Machine-learning estimates, not calculations

Within surrogate r2SCAN+rVV10, cubic iron(111) with a hexagonal Hf3Al3C5(0001) overlayer is found to have an interfacial work of separation of 3.13 J/m2.
Pnma IrSi(101) on R-3c NaNO3(0001) was studied in surrogate r2SCAN+rVV10 (remark: this method failed a lab check: work of separation), where its interfacial work of separation equals 1.57 J/m2.
Within surrogate r2SCAN+rVV10, C15 PrMg2(100) with a β′-TaRu(101) overlayer is found to have an interfacial work of separation of 2.86 J/m2.
P6/mmm MgB2(10-11) on P-3m1 CaMg2As2(0001) was studied in surrogate r2SCAN+rVV10 (remark: this method failed a lab check: work of separation), where its interfacial work of separation equals 1 J/m2.
rhombohedral KYS2(10-14) with a cubic titanium nitride (100) overlayer was studied in surrogate r2SCAN+rVV10 (remark: this method failed a lab check: work of separation), where its interfacial work of separation equals 0.64 J/m2.
B2 ErMg(110) with a C15 PrMg2(111) overlayer was studied in surrogate r2SCAN+rVV10, where its interfacial work of separation equals 1.88 J/m2.
cubic sodium sulfide (111) with a CsCl-type TbZn(110) overlayer was studied in surrogate r2SCAN+rVV10 (remark: this method failed a lab check: work of separation), where its interfacial work of separation equals 0.67 J/m2.
rhombohedral RbDyO2(10-14) with an orthorhombic Pd3Te2(110) overlayer was studied in surrogate r2SCAN+rVV10 (remark: this method failed a lab check: work of separation), where its interfacial work of separation equals 0.87 J/m2.